Machine-learning estimates for known or invented materials (not simulated directly).

Within ML-r2SCAN, La4NiN2 (space group #63) is found to have a G-modulus of 29.5 GPa.
Within an ML model of a dielectric-dependent hybrid + SOC, the β-In0.5Ga1.5O3/β-AlIn0.25Ga0.75O3 heterojunction, coherently strained to (010)-oriented β-Al0.25In0.25Ga1.5O3 (remark: this method failed a lab check) is found to have a conduction band offset Ec(second layer) − Ec(first layer) of 1.07 eV.
YRh5As3 (space group Cmcm) was studied in ML-PBEsol, where its room-temperature resistivity equals 101 μΩ cm.
amorphous Cr61La39 oxide was studied in ML-r2SCAN (remark: a learned potential made the glass), where its static dielectric constant ε0 equals 16.0.
SiBBiON glass (22.6 at.% Si, 12.7 at.% B, 5.8 at.% Bi, 30.6 at.% O and 28.3 at.% N) was studied in ML-r2SCAN+rVV10 (remark: a learned potential made the glass), where its E_form equals -1.75 eV/atom.
CaZr0.5Hf0.5O3/PbSnO3 on SrTiO3(001) was studied in an ML model of a dielectric-dependent hybrid + SOC (remark: this method failed a lab check), where its valence band offset Ev(first layer) − Ev(second layer) equals -0.88 eV.
Within ML-r2SCAN+rVV10, amorphous Ti63Al37 oxide (remark: a learned potential made the glass) is found to have a Young's modulus E of 138 GPa.
Within ML-r2SCAN+U, gadolinium bromotungstate (space group #2) (remark: without LO-TO splitting) is found to have a highest Γ-point phonon frequency of 1004 1/cm.
the C15H17NO5S2 (0 1 2) surface (space group #4) (from the bulk band edges) was studied in ML-HSE06, where its E_vac − E_VBM equals 6.56 eV.
Within ML-r2SCAN, the (110) surface of Sc5Zn2Ga6Hg2 (space group I4mm) is found to have a surface formation energy of 1.10 J/m2.
the Hf2Ga3/β-Ga2O3 (100) interface was studied in ML-r2SCAN with HSE06 band edges (remark: this method failed a lab check), where its n-type Schottky barrier height equals 0.10 eV.
Within ML-r2SCAN+rVV10, NaPbBiBr6 (space group P-31c) is found to have an effective mass of electrons of 0.74 m_e.
amorphous Ge0.6Al0.4O1.1N0.47 on monolayer MoS2 was studied in ML-r2SCAN with hybrid band edges (remark: a learned potential made the glass; this method failed a lab check), where its conduction band offset Ec(insulator) − Ec(semiconductor) equals 0.95 eV.
Within ML-r2SCAN+rVV10, NiSb2 (110) grown on RbSmSe2 (10-11) (remark: this method failed a lab check) is found to have an ideal work of separation (W_sep) of 0.48 J/m2.
barium peroxide (space group #139) was studied in ML-r2SCAN, where its total (electronic + ionic) dielectric constant equals 15.5.
Within ML-r2SCAN+rVV10, HfTeS (space group #8) is found to have a G-modulus of 21.4 GPa.
the BeSe (110)/CaMgC2O6 (10-11) heterointerface was studied in ML-r2SCAN+rVV10 with HSE06 band edges, where its valence band offset Ev(film) − Ev(substrate) equals 3.03 eV.
Within ML-r2SCAN, KTaSb2O6 (space group #164) is found to have an effective mass of electrons of 0.83 m_e.
Within ML-r2SCAN+rVV10, monolayer GaTe on HfTe2 is found to have a rigid work of separation of 0.23 J/m2.
Within ML-r2SCAN, SiMgON glass (32.5 at.% Si, 4.9 at.% Mg, 48.2 at.% O and 14.4 at.% N) (remark: a learned potential made the glass) is found to have a static dielectric constant ε0 of 5.64.
Ho8Cr7TaO32 (space group #121) was studied in ML-r2SCAN (remark: without LO-TO splitting), where its highest Γ-point phonon frequency equals 912 1/cm.
Within ML-r2SCAN, CsP4N7 (space group #62) is found to have a high-frequency dielectric constant ε∞ (r2SCAN) of 4.00.
amorphous Al0.8Si0.2O0.36P0.83 on GaP was studied in ML-r2SCAN with hybrid band edges (remark: a learned potential made the glass; this method failed a lab check), where its conduction band offset Ec(insulator) − Ec(semiconductor) equals 0.84 eV.
the La6Si2N (1 0 0) surface (space group #14) was studied in ML-PBEsol, where its E_vac − EF equals 2.49 eV.
Within ML-HSE06, PbAg2GeSe2S2 (space group #5) is found to have a predicted VBM–CBM gap of 1.49 eV.
amorphous Co80Hf10Nb10 was studied in ML-r2SCAN (remark: a learned potential made the glass; the modulus is about 15% above a fully relaxed glass's), where its Young's modulus E equals 151 GPa.
Within ML-r2SCAN+rVV10, VP (10-10) grown on SiC (110) [F-43m] (remark: this method failed a lab check) is found to have an ideal work of separation (W_sep) of 2.55 J/m2.
N-B glass (19 at.% B, balance N) was studied in ML-r2SCAN (remark: a learned potential made the glass; the modulus is about 15% above a fully relaxed glass's), where its Young's modulus E equals 50.4 GPa.
the MgS (100)/InGaO3 (0001) heterointerface was studied in ML-r2SCAN+rVV10 with HSE06 band edges, where its valence band offset Ev(film) − Ev(substrate) equals 1.96 eV.
Within ML-HSE06 + SOC, In0.25Al0.75As0.3125P0.6875/In0.25Al0.25Ga0.5As0.3125P0.6875 on AlAs(001) (remark: this method failed a lab check) is found to have a conduction band offset Ec(second layer) − Ec(first layer) of 0.24 eV.
Within ML-r2SCAN, Y6Hf5N9 (space group #160) is found to have an enthalpy of formation of -1.78 eV/atom.
Within ML-r2SCAN, SrMgSi (space group #129) (at 300 K) is found to have a lattice thermal conductivity without isotope scattering of 5.2 W m⁻¹ K⁻¹.